Task: estimate the ML-r²SCAN+rVV10 result for C3H5N5 (P21/c).
Answer: conduction-band effective mass 5.5 mₑ

Q: What does ML-r2SCAN meta-GGA give for the (100) face of SrBa(SO4)2 (No. 2)?
A: The specific surface energy is 0.40 J m⁻².

Task: estimate the ML-r²SCAN+rVV10 result for a tetragonal Hf3Si2 (110)/rhombohedral KLaS2 (0001) stack, coincidence cell 2 (remark: this method failed a lab check).
Answer: work of separation 0.56 J m⁻²

Q: What does ML-r²SCAN+U+rVV10 and HSE06 give for (VO)2F4·3H2O (No. 15)?
A: The total (electronic + ionic) dielectric constant is 5.82.